Provenance: each value below was estimated by a machine-learned model emulating the named method, and none was calculated or measured. Some random noise has been added.

At the ML-DFT-HSE06 level, the complex binding energy for neutral defects (positive if bound) for a pair made of a titanium interstitial defect and a copper interstitial defect (Ti_{i}–Cu_{i}) in zircon-type ZrSiO4 is -0.42 eV.
For interstitial carbon at the buried interface of amorphous SrO-covered SiGe(001) (remark: an idealized interface; a learned potential made the glass), ML-DFT-r2SCAN gives the interfacial segregation energy (energy at the preferred interface site, taking the semiconductor interior as zero) as -0.2 eV.
The ML-r²SCAN+rVV10 number for the work of separation after relaxation of an overlayer of Cu(111) on In2O3(0001) (corundum structure) with a sheet density of 1.3e15 chlorine atoms per cm² at the buried interface (remark: this method failed a lab check: a work of adhesion's change between two substrates) is about 0.71 J/m².
Estimated interstitial trapping energy for the complex formed when one lithium atom in an interstitial position joins the CV complex in silicon-I (remark: all defects neutral) (ML-DFT-HSE06): about 2.8 eV.
Result for Au(001) on CaWO4(001) (scheelite structure) with 10.1 chlorine atoms per square nanometre where the two meet (remark: this method failed a lab check: a work of adhesion's change between two substrates), ML-r²SCAN+rVV10 level, relaxed interfacial work of separation: about 0.4 J/m².
ML-DFT-r2SCAN best-site segregation energy (interface minus semiconductor interior) for the La3Sn7 (relaxed from COD 1563210)/Ge(001) interface with phosphorus on the Ge sublattice (remark: an idealized interface): -1.9 eV.
The entry for the YIr/Si(001) interface with the Mg_Si substitutional defect (remark: an idealized interface) records the ML-DFT-r2SCAN interface segregation energy as -2.7 eV.
Q: What is the ML-DFT-HSE06 complex binding energy (> 0 is attractive) for neutral defects for the In_{Si}–Fe_{i} center in zincblende Si0.5Ge0.5 (an ordered alloy)? A: 1.0 eV.
The entry for the complex formed when interstitial oxygen joins a monovacancy with two P substituted in its first shell in diamond cubic Si (Fd-3m) records the ML-DFT-HSE06 interstitial detachment energy (cost of moving the added interstitial far from the cluster, all species neutral) as about 2.4 eV.
Within the ML-DFT-HSE06 approximation, the binding energy E<sub>b</sub> for neutral pair from neutral constituents (energy released on pairing) for the vacancy-tantalum pair (V<sub>C</sub>–Ta<sub>Si</sub>) in 3C-carborundum takes the value about 1.9 eV.
The dopant segregation energy (positive if the dopant prefers the semiconductor interior to every interface site) obtained with ML-DFT-r2SCAN for the YZn (relaxed from COD 1541248)/Si(001) heterointerface hosting the vanadium interstitial (remark: an idealized interface) is about -2.0 eV.
Checked the ML-r²SCAN+rVV10 relaxed separation energy per unit area for the Os(0001)/ZrO2(101) (tetragonal zirconia structure) interface with carbon at a dose of 1.3e15 cm^-2 (remark: this method failed a lab check: a work of adhesion's change between two substrates) and got about 1.2 J/m².
ML-DFT-HSE06 predicts the binding energy (neutral pair from neutral constituents, positive = bound) for the Zn_{i}-Li_{i} associate in cubic boron arsenide to be 1.0 eV.
At the ML-DFT-HSE06 level, the binding energy Eb (neutral defects, isolated defects minus complex) for the Ba_Hf-Sc_Hf associate in ferroelectric orthorhombic HfO2 is 0.37 eV.
Our ML-DFT-r2SCAN estimate of the segregation energy (minimum dopant energy over interface sites minus its energy within the semiconductor) for the Mg_Ge substitutional defect sitting between the Ni3Ge film and the Ge(111) surface (remark: an idealized interface) is -1.69 eV.
Our ML-DFT-HSE06 estimate of the association energy (isolated defects minus complex) for neutral pair from neutral constituents for the oxygen–phosphorus complex (O(Te)–P(Te)) in zinc telluride ZnTe is 0.5 eV.
With exchange and correlation described by ML-DFT-HSE06, the total complex binding energy (summed formation energies of the neutral constituents minus that of the neutral cluster) for a dopant-vacancy complex of composition Zn3SnV in diamond cubic elemental silicon (Fd-3m, no. 227) is 6.7 eV.
Entry for the nearest-neighbour configuration of boron on the Mo sublattice and an extra nitrogen atom on the monolayer in monolayer MoSe2: ML-DFT-HSE06 pair dissociation energy (energy needed to split the neutral pair into isolated neutral defects) = 1.75 eV.
